Neural-network predictions for known or invented materials (not calculations):

Hf2Be3ZnSi2N (P1) / ML-DFT-r2SCAN / states at the Fermi level: 0.244 per eV per atom
NiMnRh2O6 (R3) / ML-r2SCAN+U / hole mass (in the ab plane): 4.5 m_e